Machine-learning estimates, not calculations

Compound; Space group; System; Method; Result
4H-silicon carbide; #186; Cl_{C}-Li_{i} associate; ML-estimated DFT-HSE06; binding energy Eb (positive means attraction) for Cl_{C} (q = +3) + Li_{i} (q = +1) → (Cl_{C}–Li_{i}) (q = +4) -1.07 eV
HfO2; Pca21; C on O's site next to W on Hf's site; ML-predicted DFT-HSE06; binding energy Eb (positive means attraction) for C_{O} (q = -2) + W_{Hf} (q = 0) → (C_{O}–W_{Hf}) (q = -2) 0.78 eV